Read every value below as a machine-learned estimate of what the stated method would give, not as a calculation or measurement. Some random noise has been added.

Our ML-HSE06 hybrid DFT estimate of the binding energy (positive if they attract) (between neutral defects) for the Tiᵢ-Pt_Ga associate in indium gallium zinc oxide (InGaZnO₄) (P2/m, no. 10, compositionally ordered alloy) is 4.00 eV.
Property: binding energy Eb (positive = bound) for neutral pair from neutral constituents; system: S incorporated on the O sublattice adjacent to Fe incorporated on the Hf sublattice (S_O–Fe_Hf) in zircon-type hafnium orthosilicate; ML-HSE06 hybrid DFT value: 2.37 eV.
For reference, the ML-HSE06 hybrid DFT binding energy (positive if they attract) (between neutral defects) for Pt on Si's site next to interstitial Zn in α-quartz SiO2 (P3221) is about 6.67 eV.
Checked the ML-HSE06 hybrid DFT pairing energy (positive = bound) for neutral pair from neutral constituents for N$_{As}$–Bi$_{In}$ in CuAu-type In$_{0.5}$Ga$_{0.5}$As (an ordered alloy) and got 1.2 eV.
Result for Be on Cd's site next to Hf on Cd's site in zinc-blende CdTe (F-43m), ML-HSE06 hybrid DFT level, binding energy for neutral pair from neutral constituents (energy cost of separating the pair): about 0.72 eV.
If you need the E_bind for neutral defects (positive means attraction) for the Co_{Be}–Se_{O} center in bromellite (BeO), ML-HSE06 hybrid DFT gives 1.28 eV.
If you need the E_bind (positive = bound) for neutral pair from neutral constituents for the Sc_{i}-Zn_{i} complex in rutile germanium oxide (P42/mnm, #136), ML-HSE06 hybrid DFT gives about -0.7 eV.
Using ML-HSE06 hybrid DFT, we find that the Eb (neutral pair from neutral constituents, energy released on pairing) for a Li–Y defect pair (Li_Mo–Y_Mo) in 2H-molybdenum disulfide (P63/mmc, No. 194) is 0.43 eV.
The ML-HSE06 hybrid DFT functional places the E_bind (neutral pair from neutral constituents, energy cost of separating the pair) for a complex of interstitial Ta and interstitial Ru in hexagonal La2O3 at 1.8 eV.
ML-HSE06 hybrid DFT puts the binding energy (positive if they attract) (between neutral defects) for a vacancy of La next to Sn on Al's site in rhombohedral LaAlO3 (R-3c) at 4.0 eV.
